Crystal & Symmetry & Theory & Drude plasma energy ħΩ_p [eV] \\
\hline
Cu2AgP2 & Cmcm & ML-r2SCAN+rVV10 & 4.85 \\